These calculated values have been blurred a little, so none is exact

approximate HSE06 run on hexagonal GaN, As on N's site next to C on N's site finished: complex binding energy for total charge -1 = 0.59 eV